{"compound": "La", "space_group": "P6_3/mmc", "system": "Ga at infinite dilution", "method": "ML-DFT-r2SCAN", "solution energy referenced to the solute's elemental chemical potential [eV]": -0.91}
{"compound": "Cr4B3N", "space_group": "Cmcm", "method": "ML-DFT-r2SCAN", "predicted E_gap [eV]": 0.00}
{"compound": "Ba4Ga2TcSnO12", "space_group": "C2", "method": "ML-DFT-r2SCAN", "effective mass of electrons [mₑ]": 6.1}
{"compound": "Si(111) with a Ti3Au overlayer, with segregated Ge", "method": "ML-DFT-r2SCAN", "interface energy E_int [J m⁻²]": 0.03}
{"compound": "CrCu3In2", "space_group": "C2/c", "method": "ML-DFT-r2SCAN", "plasma frequency ω_p [eV]": 3.35}
{"compound": "amorphous Zr41Si54Zn5", "method": "ML-DFT-r2SCAN", "remark": "a learned potential made the glass", "mass density ρ_m [g/cm^3]": 5.38}
{"compound": "a-Al2Hf2O7/MoTe2 monolayer insulator-semiconductor interface", "method": "ML-r2SCAN with hybrid band edges", "remark": "a learned potential made the glass; this method failed a lab check", "conduction-band offset ΔE_c (barrier for electrons) [eV]": 1.77}
{"compound": "KB5O8", "space_group": "P2_1/c", "method": "ML-DFT-r2SCAN", "effective mass of electrons [mₑ]": 0.64}